Predictions of a model fitted to DFT for real and hypothetical materials (not first-principles results)

## CdF2·2H2O (space group C2/m), F vacancy
ML-DD-RSH-CAM results
remark: further charges may be stable
transition level above valence band (+1/0): 7.66 eV

## Mg₄SnGe₃P₈ (space group P2₁/c, no. 14), P_Mg defect
ML-HSE06 results
remark: further charges may be stable
transition level above valence band (+1/0): 1.29 eV

## K2CO3 (space group C2/c), interstitial H
ML-r²SCAN with HSE06 band edges results
remark: further charges may be stable
transition level above valence band (+1/0): 3.15 eV

## CuGa₃As₂Te₂ (space group C2, no. 5), V_Cu defect
ML-HSE06 results
remark: further charges may be stable
transition level above valence band (+1/0): 0.01 eV

## CdZnSe2 (space group Cm), Ni on Zn's site
ML-r²SCAN+rVV10 with HSE06 band edges results
remark: further charges may be stable
transition level above valence band (+1/0): 0.17 eV

## CsAs(PO₄)₂ (space group P-3, no. 147), V_O defect
ML-DD-RSH-CAM results
remark: further charges may be stable
transition level above valence band (+1/0): 4.24 eV

## Y2S3O12 (space group Pba2), S on Y's site
ML-HSE06 results
remark: further charges may be stable
transition level above valence band (+1/0): 2.84 eV

## Li₄Zn₃S₅ (space group R3m, no. 160), N_Li defect
ML-HSE06 results
remark: further charges may be stable
transition level above valence band (+1/0): 1.15 eV